Co₂Ti₄SrO₉ (#2) by ML-r2SCAN+U shifted to the HSE06 gap → onset of direct absorption at 10 per μm 1.81 eV
ordered GaSe₀.₅S₂.₅ (#1) by ML-r2SCAN+rVV10 → gap slope with pressure -29 meV/GPa